Estimated by a model fitted to DFT

Ta3B2(111) (P4/mbm)/TaN(10-11) (P-62m); surrogate r2SCAN+rVV10; ideal work of separation 3.97 J/m^2
P63/mmc Re(10-10) on P4132 Ta3Al2C(110); surrogate r2SCAN+rVV10; ideal work of separation 4.79 J/m^2
TlInS2(10-12) (P63/mmc)/CuAlS2(110) (I-42d); surrogate r2SCAN+rVV10; ideal work of separation 0.65 J/m^2
P4/mmm TaRu(110) on Fm-3m CoSi2(110); surrogate r2SCAN+rVV10; ideal work of separation 4.4 J/m^2
MnPt(110) (P4/mmm)/Hf(10-10) (P63/mmc); surrogate r2SCAN+rVV10; ideal work of separation 4.29 J/m^2
Co2FeAl(111) (Fm-3m)/Li(110) (Im-3m); surrogate r2SCAN+rVV10; ideal work of separation 2.46 J/m^2
PtSb(10-11) (P63/mmc)/ScTe(10-10) (P63/mmc); surrogate r2SCAN+rVV10; ideal work of separation 1.14 J/m^2
SiO2(001) (P41212)/GeSe(001) (Pnma); surrogate r2SCAN+rVV10; ideal work of separation 1 J/m^2
Ta2C(0001) (P-3m1)/GaAs(110) (F-43m); surrogate r2SCAN+rVV10 (remark: this method failed a lab check: work of separation); ideal work of separation 2.82 J/m^2
P6422 TaSi2(10-10) on P3221 SiO2(01-11); surrogate r2SCAN+rVV10 (remark: this method failed a lab check: work of separation); ideal work of separation 2.33 J/m^2
Ga(010)/LiYF4(112) (scheelite structure); surrogate r2SCAN+rVV10 (remark: this method failed a lab check: a work of adhesion's change between two substrates); ideal work of separation 0.3 J/m^2
RuAl(100) (Pm-3m)/CrN(100) (Fm-3m); surrogate r2SCAN+rVV10 (remark: this method failed a lab check: work of separation); ideal work of separation 4.35 J/m^2
Pd3S(111) (Cmcm)/Pt(111) (Fm-3m); surrogate r2SCAN+rVV10; ideal work of separation 3.08 J/m^2
TiB2(0001) (P6/mmm)/PdCu3(111) (Pm-3m); surrogate r2SCAN+rVV10; ideal work of separation 4.63 J/m^2
MgPd(110) (Pm-3m)/CuS(0001) (P63/mmc); surrogate r2SCAN+rVV10; ideal work of separation 1.8 J/m^2
Fe(110)/Sn-ended SrSnO3(010) (orthorhombic perovskite structure); surrogate r2SCAN+rVV10 (remark: this method failed a lab check: a work of adhesion's change between two substrates); ideal work of separation 2.54 J/m^2